| Crystal | Space group | Theory | Result |
|---|---|---|---|
| Sc5NiMg4 | P4/mmm, no. 123 | ML-r²SCAN | reflectivity (650 nm) 53 % |
| CsLiZrP2S8 | R-3c, no. 167 | ML-r2SCAN+rVV10 shifted to the HSE06 gap | zero-frequency electronic refractive index 2.2 |
| PdBe2B2 | P-3m1, no. 164 | ML-r2SCAN+rVV10 | net magnetic moment μ 0.00 μ_B/atom |
| Li2ZnSiTe4 | I-4, no. 82 | ML-r²SCAN | r²SCAN bandgap excluding SOC 1.8 eV |
| CrNi2Rh | P4/mmm, no. 123 | ML-r²SCAN | ε″ (interband, 2 eV) 41 |
| Rb3H2I2Br4 | P-3m1 | ML-r2SCAN+rVV10 shifted to the HSE06 gap | zero-frequency electronic refractive index 1.8 |
| Fr2SiP2 | Ibam, no. 72 | ML-r2SCAN+rVV10 | estimated direct band gap 1.7 eV |
| Rb3AgRu2O8 | P-3m1, no. 164 | ML-r²SCAN | energy offset ΔE to the next same-spin valence band 0.00 eV |